{"formula": "cubic SrSn2", "sg": "Fd-3m, cubic", "xc": "ML-r²SCAN", "σ_abs/V for a small spherical nanoparticle in water at λ = 400–700 nm [μm²/μm³]": 25.4}
{"formula": "monoclinic Zr2VH15C16NO3", "sg": "Cm, monoclinic", "xc": "ML-r²SCAN", "stabilisation energy of the electron polaron [meV]": 142}
{"formula": "orthorhombic DyCd3", "sg": "Cmcm, orthorhombic", "xc": "ML-r²SCAN", "reflectivity at 650 nm [%]": 61.1}
{"formula": "Zn21In7Ir8F12", "sg": "I4/mmm", "xc": "ML-r²SCAN", "formation energy with SOC [eV atom⁻¹]": -1.05}
{"formula": "glassy Ge19Sb33Se18Te30", "xc": "ML-r2SCAN+rVV10", "remark": "a learned potential made the glass", "average nearest-neighbor bond length [Å]": 2.739}
{"formula": "H12C21Cl14O4", "sg": "Cmc21", "xc": "ML-r2SCAN+rVV10 shifted to the HSE06 gap", "Vd": 33.1}
{"formula": "orthorhombic ordered Mg2.625Cd0.375Ag2S4", "sg": "Pnn2, orthorhombic", "xc": "ML-HSE", "estimated E_gap with SO coupling [eV]": 2.44}
{"formula": "rhombohedral ordered Cs0.5Rb0.125Na0.375H", "sg": "R-3m, rhombohedral", "xc": "ML-r2SCAN+SOC", "valence-band spin-splitting strength αv [eV Å]": 0.0000}